Output of a DFT surrogate.

With ML-r²SCAN+rVV10, we obtain for Ca2Ga2Te5 (P-3m1) a formation energy of -1.0 eV atom⁻¹.
With ML-r2SCAN, we obtain for MnFe5SiP (P4/mmm) a formation energy of -0.2 eV atom⁻¹.
Calculations on Ni2IrCu (Pmm2) with ML-r2SCAN yield a formation energy of 0.0 eV atom⁻¹.
Calculations on Y3Zr3PdSi2 (P-62m) with ML-r2SCAN yield a formation energy of -0.6 eV atom⁻¹.
Calculations on In2Ga3Bi3O12 (P-1) with ML-HSE06 yield a formation energy of -1.5 eV atom⁻¹.
Calculations on Sr2LiMg15AlSi5 (R3m) with ML-r2SCAN yield a formation energy of -0.1 eV atom⁻¹.
With ML-HSE06+D3, we obtain for Al5In3Ge4As2N6 (R3) a formation energy of -0.7 eV atom⁻¹.
With ML-r²SCAN+rVV10, we obtain for CeAt2Cl6 (C2/c) a formation energy of -1.3 eV atom⁻¹.